Within ML-r²SCAN, Al₀.₈₉Ta₀.₁₁O₁.₀₉N₀.₃₄ glass (remark: a learned potential made the glass) is found to have a formation energy per atom of -2.6 eV per atom.
Si₀.₆₈Sc₀.₃₂O₁.₅₅N₀.₁₉ glass was studied in ML-r²SCAN (remark: a learned potential made the glass), where its formation energy per atom equals -2.9 eV per atom.
Sb₅₂Se₂₈Te₁₆Si₄ glass was studied in ML-r2SCAN+D3 (remark: a learned potential made the glass), where its formation energy per atom equals -0.1 eV per atom.
Within ML-r2SCAN+D3, S₄₂Ge₃₈Si₁₂Se₈ glass (remark: a learned potential made the glass) is found to have a formation energy per atom of -0.3 eV per atom.
Within ML-r²SCAN, Al₂O₃-La₂O₃-SiO₂ glass (molar ratio 49.1:36.1:14.8) (remark: a learned potential made the glass) is found to have a formation energy per atom of -3.4 eV per atom.
Within ML-r2SCAN+D3, Se₈₅Ga₈Te₇ glass (remark: a learned potential made the glass) is found to have a formation energy per atom of 0.0 eV per atom.
Within ML-r²SCAN, Al₂O₃-Sc₂O₃-SiO₂ glass (molar ratio 45.9:37.6:16.5) (remark: a learned potential made the glass) is found to have a formation energy per atom of -3.3 eV per atom.
Within ML-r2SCAN+D3, S₈₇Ga₁₃ glass (remark: a learned potential made the glass) is found to have a formation energy per atom of -0.1 eV per atom.